ML-r²SCAN gives BiMnSe2Br (C2/m) a separation of the two highest valence bands in the VBM spin channel of 0.07 eV.

ML-r²SCAN gives Zn14PdCu (Cmmm) an rms electron group velocity at E_F of 12 ×10⁵ m/s.

ML-r²SCAN+rVV10 gives Sn2HfMg2Se8 (Cmm2, orthorhombic) a mean atomic volume of 25 Å³ per atom.

ML-r²SCAN predicts that Y3V6Ga2PPt5 (F-43m) has a largest local spin moment inside an integration sphere of 1.5 μ_B.

ML-r²SCAN gives MnZr2C (Cmcm, orthorhombic) an unscreened Drude ħω_p of 2.5 eV.

ML-HSE gives Ca2SrF6 (P-3m1, trigonal) a Δn of 0.01.

ML-r²SCAN gives Ti2GeTe2 (P3m1, trigonal) an interband ε_2 at 0.75 eV of 22.

ML-r²SCAN+rVV10 shifted to the HSE06 gap gives CrCsP2Se5Te2 (C2, monoclinic) a direct absorption edge (α = 1 μm⁻¹) of 2.1 eV.

ML-r²SCAN+rVV10 predicts that SnAu2O3 (P2/m, monoclinic) has a mean atomic volume of 15 Å³ per atom.

ML-r²SCAN predicts that ZnBa2N2 (I4/mmm, tetragonal) has an index of refraction (n) of 2.5.

ML-r²SCAN gives Ba2CoMnZn (Imm2) a N(E_F) with SOC of 0.7 per eV per atom.

ML-r²SCAN gives RuCrMn2 (P4/mmm, tetragonal) a spin polarization of the density of states at the Fermi level of 70 %.

ML-r²SCAN predicts that Ga2MoO4(SeO3) (P21) has an absolute hydrostatic piezoelectric constant d_h of 5.9 pC/N.

ML-r²SCAN gives Cu7AlY2Ba4 (P1, triclinic) a CIELAB lightness L* of 79.

ML-r²SCAN+rVV10 shifted to the HSE06 gap predicts that Na2Mg3H3I2F3 (P21/c) has a direct absorption edge (α = 1 μm⁻¹) of 5.2 eV.

ML-r²SCAN+U gives LiSb3O8 (C2/c, monoclinic) an arithmetic mean of the phonon frequencies of 402 cm^-1.

ML-r²SCAN predicts that BaCu(CO3)F2 (P63/m) (at 300 K) has a four-phonon scattering as a percentage of all scattering of heat-carrying phonons of 12.

ML-r²SCAN predicts that ordered Ga0.5In0.5 (P6_3/mmc, hexagonal) has a best-axis ρλ of 7 ×10⁻¹⁶ Ω m².

ML-r²SCAN predicts that RuThSi3 (I4mm, tetragonal) has an absorption cross section per particle volume (C_abs/V) for a small sphere immersed in water, 400 to 700 nm of 11 μm²/μm³.

ML-r²SCAN+rVV10 predicts that tetragonal BaO2(001) covered by cubic SrF2(111) has a minimum interfacial distance of 2.6 Å.

ML-r²SCAN+rVV10 and r²SCAN gives YZnAgSe3 (Cm, monoclinic) an IR intensity of the most intense mode of 303 km/mol.

ML-r²SCAN gives Ir3Sc2V (P4/mmm, tetragonal) an ε_2 at 633 nm of 26.

ML-r²SCAN predicts that Ga3Pt2Y3 (P-62m, hexagonal) has a solar absorptance α_s (opaque) of 35 %.

ML-r²SCAN predicts that Ir3Ni2Co3AlTm2 (P2, monoclinic) has an E_form (SOC) of -0.5 eV/atom.